According to ML-r2SCAN, intermetallic ErPtGa [P-62m] has a bulk modulus of 126 GPa.